# Surrogate-model predictions for real and hypothetical materials

When Ca2CdO6Re [#25] is calculated with ML-PBEsol+U, the birefringence is 0.186.